Estimates for ideal, clean interfaces

Task: estimate the surrogate r2SCAN+rVV10 result for a film of Ti3AlC(111) (Pm-3m) on V6C5(0001) (P3112).
Answer: ideal work of separation (W_sep) 5.95 J/m²

Task: estimate the surrogate r2SCAN+rVV10 result for a film of InGaO3(11-20) (P63/mmc) on InGaAs2(001) (P-4m2) [zincblende (100)].
Answer: ideal work of separation (W_sep) 1.35 J/m²

Task: estimate the surrogate r2SCAN+rVV10 result for a film of PdTe(10-10) (P63/mmc) on Mo5Si3(110) (I4/mcm).
Answer: ideal work of separation (W_sep) 2.71 J/m²

Task: estimate the surrogate r2SCAN+rVV10 result for C40-type TaSi2(10−11) covered by Cu(001) (remark: this method has passed no lab check, and failed one on pairs that react).
Answer: separation work 3.18 J/m²